ML-r²SCAN+rVV10 gives a-Hf0.35Ta0.29La0.29Al0.07O1.97 (remark: a learned potential made the glass) a ΔE_f of -3.5 eV atom⁻¹.
ML-r²SCAN on a learned potential's paths gives Rh migration by the vacancy mechanism in RhAlGe (space group P4/nmm) (path: the easiest) a migration barrier E_m of 2.0 eV.
ML-DFT (r2SCAN) gives a (203) slab of monoclinic Ta7N9 (space group C2/m) a vacuum work function of 3.3 eV.
ML-r²SCAN+rVV10 predicts that a-Zn0.34La0.32Ga0.28Sn0.06O1.36 (remark: a learned potential made the glass) has a Young's modulus E of 89 GPa.
ML-DFT (r2SCAN) predicts that monoclinic Y2Zn2In (space group C2/c) has a predicted energy band gap of 0.0 eV.
ML-DFT (r2SCAN) predicts that orthorhombic BaCdO2 (space group Fdd2) (remark: without LO-TO splitting) has a top zone-centre optical mode of 523 1/cm.
ML-r²SCAN+rVV10 predicts that amorphous La57W43 oxide (remark: a learned potential made the glass) has a density ρ of 6.4 g cm⁻³.
ML-r²SCAN+rVV10 predicts that a-Pb0.65La0.23Si0.12O1.24 (remark: a learned potential made the glass) has a ΔE_f of -2.1 eV atom⁻¹.
ML-DFT (r2SCAN) gives a neutral N vacancy (VN) in monoclinic CdHf4N5 (space group C2/m) (μ_N at the N-rich limit) a defect formation energy of 3.2 eV.
ML-DFT (r2SCAN) predicts that a dilute Ru solute in Pd (space group Fm-3m) has a solution energy relative to the elemental solute of 0.5 eV.
ML-hybrid DFT (HSE06) gives triclinic Dy2Al2B8N2O15 (space group P-1) an optical permittivity ε_opt of 3.1.
ML-DFT (r2SCAN) gives Mg7Ge9O24 (space group P1) (at 300 K) a phonon thermal conductivity of the isotopically pure crystal of 5 W/(m·K).
ML-r²SCAN+rVV10 predicts that orthorhombic Sr2Sn(001)/rhombohedral B6As(10-11) (remark: this method failed a lab check) has a work of separation (WoS) of 1.9 J/m^2.
ML-r²SCAN with HSE06's shift gives amorphous Nb65Co35 oxide (remark: a learned potential made the glass; this method failed a lab check) a predicted Tauc bandgap E_g of 4.1 eV.
ML-r²SCAN+rVV10 gives tetragonal Y6Te4PtCO2 (space group P-4) a heat of formation of -2.0 eV atom⁻¹.
ML-HSE06 + SOC predicts that In0.5Ga0.5As/Al0.4375Ga0.5625As0.75P0.25 on InP(001) (remark: this method failed a lab check) has a valence band step from Al0.4375Ga0.5625As0.75P0.25 to In0.5Ga0.5As of 0.1 eV.